Estimated by a model fitted to DFT

Task: estimate the ML-predicted r2SCAN+rVV10 result for a film of orthorhombic Ta$_{5}$B$_{6}$(010) on half-Heusler YNiSb(100) (remark: this method failed a lab check: work of separation).
Answer: work of separation 3.1 J/m²

Q: What does ML-predicted r2SCAN+rVV10 give for a film of L12 VRh$_{3}$(111) on cubic Ir(111)?
A: The work of separation is 5.9 J/m².

Task: estimate the ML-predicted r2SCAN+rVV10 result for a film of orthorhombic Ti$_{3}$B$_{4}$(001) on CrB-type NiB(010).
Answer: work of separation 3.4 J/m²

Task: estimate the ML-predicted r2SCAN+rVV10 result for Pnma Pt3Ge2(100) on I4/mmm K2HgO2(110) (remark: this method failed a lab check: work of separation).
Answer: work of separation 1 J/m²

Q: What does ML-predicted r2SCAN+rVV10 give for a film of trigonal Ti$_{2}$O(01$\bar{1}$1) on cubic CoAl$_{2}$O$_{4}$(100) (remark: this method failed a lab check: work of separation)?
A: The work of separation is 3.2 J/m².

Task: estimate the ML-predicted r2SCAN+rVV10 result for R-3c Ni3C(01-12) on P63/mcm Ta5N6(0001).
Answer: work of separation 4 J/m²

Task: estimate the ML-predicted r2SCAN+rVV10 result for a film of L12 CuAu$_{3}$(100) on cubic V$_{3}$Si(100).
Answer: work of separation 3.8 J/m²

Q: What does ML-predicted r2SCAN+rVV10 give for a film of orthorhombic Ni$_{2}$Ge(100) on rhombohedral GeTe(11$\bar{2}$0) (remark: this method failed a lab check: work of separation)?
A: The work of separation is 1.5 J/m².

Task: estimate the ML-predicted r2SCAN+rVV10 result for a film of MoSi2-type TaNi$_{2}$(110) on cubic Co$_{2}$MnSi(110).
Answer: work of separation 4.5 J/m²

Q: What does ML-predicted r2SCAN+rVV10 give for a film of cubic ScAl$_{3}$(111) on tetragonal Ba$_{2}$SnO$_{4}$(001) (remark: this method failed a lab check: work of separation)?
A: The work of separation is 0.9 J/m².

Q: What does ML-predicted r2SCAN+rVV10 give for a film of tetragonal FeNi(100) on ε-Cu$_{15}$Si$_{4}$(110)?
A: The work of separation is 3.7 J/m².

Task: estimate the ML-predicted r2SCAN+rVV10 result for a film of tetragonal Nb$_{5}$Ge$_{3}$(211) on hexagonal Dy(10$\bar{1}$0).
Answer: work of separation 3 J/m²